# Values estimated by a neural network for known or invented materials (not first-principles results)

ML-DFT-r2SCAN run on Li2SiS3 in Cmc21 finished: density of states effective mass of holes = 2.36 m₀
ML-r2SCAN+U run on Co1 Mn1 O7 V2 in P-1 finished: density of states effective mass of holes = 5.0 m₀
ML-r2SCAN+rVV10 run on Br3 Cl6 In3 K2 Th1 in P-1 finished: density of states effective mass of holes = 3.19 m₀
ML-DFT-r2SCAN run on Cd2 F9 K3 Ni1 in P-3m1 finished: density of states effective mass of holes = 6.0 m₀
ML-r2SCAN+rVV10 run on Fr1 In1 Te2 in C2/c finished: density of states effective mass of holes = 2.35 m₀
ML-DFT-r2SCAN run on Cu8 Ge1 S6 in C2 finished: density of states effective mass of holes = 2.61 m₀
ML-DFT-r2SCAN run on F1 Ge2 O10 Rb1 Si4 in P2_1/c finished: density of states effective mass of holes = 5.6 m₀
ML-DFT-r2SCAN run on Ag1 F6 Mg1 Rh1 in P-31c finished: density of states effective mass of holes = 11.1 m₀
ML-DFT-r2SCAN run on Br1 Ga3 Li4 O12 Si3 in P-43n finished: density of states effective mass of holes = 31.1 m₀
ML-r2SCAN+rVV10 run on C18H20SrN4O8 in P-1 finished: density of states effective mass of holes = 10.1 m₀
ML-r2SCAN+U run on Al1 Cs1 F6 Mn1 in Cm finished: density of states effective mass of holes = 19.4 m₀
ML-r2SCAN+rVV10 run on BaAg2Br4 in I-42d finished: density of states effective mass of holes = 4.5 m₀
ML-r2SCAN+U run on Cr1 F6 K1 Mn1 in P-31c finished: density of states effective mass of holes = 26.1 m₀
ML-DFT-r2SCAN run on Ga1 Li2 S4 Tl1 in I-4 finished: density of states effective mass of holes = 2.02 m₀
ML-r2SCAN+U run on Cr1 F6 Mg1 Na1 in Ima2 finished: density of states effective mass of holes = 17.7 m₀
ML-r2SCAN+rVV10 run on Rb2NaGaBr6 in P21/c finished: density of states effective mass of holes = 9.1 m₀